- P3<sub>2</sub>21 silica(10-10)/P-3m1 magnesium iodide (0001): ML-r²SCAN+rVV10 with HSE06 band edges E<sub>v</sub>(SiO<sub>2</sub>) - E<sub>v</sub>(MgI<sub>2</sub>) -2.75 eV